Sc8Ge3Te4S in R-3m, No. 166 by ML-DFT-HSE06 → predicted E_gap 0.0 eV
In7Si18Ge7As11 in P-1, No. 2 by ML-DFT-HSE06 → predicted E_gap 0.9 eV
RbGeON in P-1, No. 2 by ML-DFT-HSE06 → predicted E_gap 3.9 eV
CsSbBr4 in C2/m by ML-DFT-HSE06 → predicted E_gap 3.1 eV
AgIn2Tl4Na5Br12 in P2_1/c, No. 14 by ML-DFT-HSE06 → predicted E_gap 2.7 eV
Er2GeSe4 in P2_1/m, No. 11 by ML-DFT-HSE06 (remark: 4f levels left out) → predicted E_gap 1.1 eV
V8Fe7ScO32 in Cm, No. 8 by ML-DD-r2SCANH with spin-orbit coupling → predicted E_gap 3.7 eV
Cs4TiF10 in C2 by ML-DFT-HSE06 → predicted E_gap 3.4 eV
BiLiKCsO3 in P2_1/m, No. 11 by ML-G0W0 with spin-orbit coupling → predicted E_gap 4.8 eV
aluminum niobate in Pbcn, No. 60 by ML-evGW0 → predicted E_gap 5.0 eV
Cr4Bi3S8 in R3m, No. 160 by ML-DFT-HSE06 → predicted E_gap 0.0 eV
Hf2RbN3 in P-3m1, No. 164 by ML-DFT-HSE06 → predicted E_gap 2.6 eV
Sr2NdInSe5 in Cmc21 by ML-DFT-HSE06 (remark: 4f levels left out) → predicted E_gap 2.0 eV
InScPbTe3 in Cmcm, No. 63 by ML-DFT-HSE06 → predicted E_gap 0.7 eV
Ga2Cd2AlTaSiO11 in P-1, No. 2 by ML-DFT-HSE06 → predicted E_gap 4.4 eV
Sr3PBr3 in I4_132, No. 214 by ML-DFT-HSE06 → predicted E_gap 2.8 eV